# ML estimates for real and hypothetical materials

When Ag8In2Ga (space group C2/m) is calculated with ML-r2SCAN, the incompressibility is 91 GPa.